Surrogate-model predictions

With estimated HSE06, we obtain for a single Na interstitial and Ti at a site normally held by Hf side by side in baddeleyite-type HfO2 a binding energy evaluated at the conduction band's bottom of 0.76 eV.